# Neural-network predictions for materials that may not exist (not calculations)

When Rb2LiPO4 [P-1] is calculated with ML-r²SCAN shifted to the HSE06 gap, the limiting efficiency of a 0.5-micrometre-thick solar cell based on the direct absorption spectrum is 0.0 %.
When Mg3VBr8 [R-3m] is calculated with ML-r²SCAN+U+rVV10 shifted to the HSE06 gap, the refractive index n in the crystallographic c direction at λ = 589 nm is 1.85.